Approximate values from a learned model for possibly hypothetical materials:

formula & symmetry & functional & remark & result \\
\hline
strontium scandium phosphide (Sr$_3$ScP$_3$) & Pnma, no. 62 & ML-r²SCAN+rVV10 & - & highest longitudinal phonon frequency at gamma 361 cm-1 \\
YIr$_2$ deposited on gallium nitride (000-1) & - & ML-r²SCAN with HSE06 band edges & this method failed a lab check & hole barrier 2.46 eV \\
Zr-Cu-In compound ZrCuIn & F-43m, no. 216 & ML-r2SCAN & - & Poisson ratio 0.255 \\
Ta-In compound Ta$_3$In & Pm-3n, no. 223 & ML-r2SCAN & - & reflectance (650 nm) 56.4 % \\